Surrogate-model predictions for known or invented materials (not simulated directly).

Crystal	Space group	System	Method	Remark	Result
Zn2InOF5	P-1	(010) surface	ML-RPBE	-	adsorption energy of H by RPBE 0.5 eV
W5Ga4Nb5Zr2	I-4m2, tetragonal	-	ML-r2SCAN+rVV10	-	shear modulus 70 GPa
La2CN3Br	I4/m, tetragonal	-	ML-hybrid DFT (HSE06)	-	electronic permittivity 4.7
interface of Ga0.5Al0.5Sb with Mg0.9375Zn0.0625Se on a (001) AlSb substrate	-	-	ML-HSE06 + spin-orbit coupling	this method failed a lab check	hole barrier from the first layer into the second 2.0 eV